LiAg3Br4 (space group I-42m)
functional: ML-r²SCAN+rVV10
predicted Eg: 1.92 eV

AlF3(0001) (R-3c) on Nb2O5(001) (C2/c)
functional: ML-r²SCAN+rVV10
remark: this method failed a lab check
interface separation energy: 1.34 J m⁻²

Ag3TaSSe3 (space group R3m)
functional: ML-DFT-r2SCAN
formation energy from the elements: -0.50 eV per atom

Zr5Si3 on O-terminated diamond(001)
functional: ML-DFT-r2SCAN
γ_int: -4.53 J m⁻²

GaSb0.625P0.375/Al0.3125Ga0.6875As on AlAs(001)
functional: ML-HSE06 + SOC
remark: this method failed a lab check
CBO (Al0.3125Ga0.6875As relative to GaSb0.625P0.375): -0.10 eV

DyPtSb (space group F-43m), Sb-site W
functional: ML-DD-RSH-CAM
remark: further charges may be stable; 4f levels left out
trap level Et − Ev (0/+): 0.08 eV

VO(PO4) (space group C2), temperature: 300
functional: ML-DFT-r2SCAN
isotopically pure average lattice thermal conductivity at room temperature (r2SCAN, BTE): 5.6 W m-1 K-1

Cd(0001)/LaOBr(001) stack
functional: ML-r²SCAN+rVV10 with HSE06 band edges
Schottky barrier height for electrons: 1.22 eV

crystalline Mo3TiN4/Al2O3 interface
functional: ML-DFT-r2SCAN
remark: a learned potential made the glass
ideal work of separation with unrelaxed surfaces: 1.44 J m⁻²

V3Ge on top of AlN(10-10)
functional: ML-DFT-r2SCAN
γ_int: 2.37 J m⁻²

ML GeS contacted by Ni(111)
functional: ML-r²SCAN+rVV10
work of separation without relaxation: 2.14 J m⁻²

CaWO4(101) (I41/a) on MgV2O6(201) (C2/m)
functional: ML-r²SCAN+rVV10
remark: this method failed a lab check
interface separation energy: 0.75 J m⁻²

YO2 (space group P21/c), T = 300 K
functional: ML-DFT-r2SCAN
phonon thermal conductivity of the isotopically pure crystal: 8.9 W m-1 K-1

MgO(100) (Fm-3m)/BaSrTi2O6(100) (I4mm) [perovskite (110)] stack
functional: ML-r²SCAN+rVV10 with HSE06 band edges
VBO (MgO relative to BaSrTi2O6): 0.52 eV

Ca4La2In3Ru6 (space group Immm)
functional: ML-DFT-r2SCAN
predicted Eg: 0.00 eV

Rh2Sb on top of O-terminated diamond(111)
functional: ML-r²SCAN with HSE06 band edges
remark: this method failed a lab check
Schottky barrier height for electrons: 3.94 eV

Ruddlesden–Popper LaNaTiO4
functional: ML-DFT-HSE06
high-frequency relative permittivity: 3.93

Na6Ca4MgBr10Cl6 (space group Pc)
functional: ML-DFT-HSE06
predicted Eg: 5.88 eV

Ba5Lu8Ni4O21 (space group I4/m)
functional: ML-r²SCAN+U and HSE06
low-frequency dielectric constant: 18.8

Ag2W5S12 (space group P2)
functional: ML-r²SCAN+rVV10
effective mass of a hole (m*h): 1.12 mₑ

GaAs/InGaP (In fraction 0.5625) heterojunction on a (110) GaSb substrate
functional: ML-HSE06 + SOC
remark: this method failed a lab check
VBO (GaAs relative to In0.5625Ga0.4375P): 0.38 eV

amorphous Sc0.6Y0.4O1.5 on monolayer WS2
functional: ML-r²SCAN with hybrid band edges
remark: a learned potential made the glass; this method failed a lab check
conduction band offset (Sc0.6Y0.4O1.5 minus WS2): 2.88 eV

LaScO3/Ba0.5Sr0.5Hf0.75Ti0.25O3 heterojunction on a (001) SrTiO3 substrate
functional: an ML model of a dielectric-dependent hybrid + SOC
remark: this method failed a lab check
VBO (LaScO3 relative to Ba0.5Sr0.5Hf0.75Ti0.25O3): 0.35 eV

CaTiTeO6 (space group P312), Ca-site Li
functional: ML-DFT-HSE06
remark: further charges may be stable
trap level Et − Ev (-/0): 0.79 eV